Approximate values: calculated results with some random noise added.

The approximate r2SCAN energy barrier for migration along [1 2 -1] for migration of the Co interstitial in rhombohedral LaAlO3 (+1 charge state) (remark: At the highest saddle the closed shell isn't the lowest electronic state; If the spin changes on the way, to 2 unpaired electrons, the barrier in r2SCAN could be as low as 1.99 eV; If the spin changes on the way, to 2 unpaired electrons, the barrier in HSE06 could be as low as 1.74 eV) is 2.89 eV.
The approximate r2SCAN grain boundary segregation free energy for Pt with Na in solid solution (550 K) is -0.3 eV.
Property: (-1/-2) level relative to the valence band maximum; system: F on C's site next to a vacancy of Si in 4H-SiC (P63mc); approximate HSE06 value: 2.9 eV.
For the interfacial segregation energy relative to bulk Si0.5Ge0.5 of Li as an interstitial at the interface of Si0.5Ge0.5 on Ge(001) (1.55×10¹⁴ per cm²) (remark: the alloy is an ordered stand-in), approximate HSE06 yields about 0.1 eV.
Going by approximate r2SCAN, the vacancy–solute binding energy (positive values indicate attraction) for the Pd–vacancy pair moving on the Ru sublattice in Ru should be about 0.29 eV.
In approximate HSE06, the complex binding energy (positive if bound) for neutral defects associated with Sn on Ga's site next to interstitial F in InGaZnO4 (P2/m, an ordered alloy) (remark: F_i can rearrange into a lower defect) is 2.52 eV.
The short answer is that the approximate HSE06 complex binding energy (positive if bound) for neutral defects for Na on Cu's site next to Na on Cu's site in Cu2O (Pn-3m) is about -0.06 eV.
The predicted 3D migration energy Em (upper bound) for migration of the Al interstitial in hexagonal La2O3 (+3 charge state) (remark: The lowest form distorts the whole of the smaller supercell, so paths through it had only the larger one's lighter search; The lowest form's or the saddle's largest moves, in the smaller cell and then in HSE06, add up to over 0.8 Å, so HSE06's value is less sure), using approximate r2SCAN, is 3.07 eV.
